Rough figures, taken from calculations and perturbed at random

According to approximate HSE, La on Hf's site next to interstitial Cu in monoclinic HfO2 in P21/c has a trap depth E_c − E_t (1+/0) of 3.08 eV.
At the approximate HSE level, the complex formed by beryllium substituting for aluminum and an aluminum-site vacancy (Be_Al–V_Al) in 2H-aluminum nitride (remark: Be_Al–v_Al can rearrange into a lower defect) shows a trap depth E_c − E_t (2-/3-) of 2.73 eV.
According to approximate HSE, the complex formed by scandium substituting for hafnium and the hydrogen interstitial (Sc_Hf–H_i) in ordered Hf0.5Zr0.5O2 in Pc (atomically ordered alloy) has a trap depth E_c − E_t (1+/0) of 5.11 eV.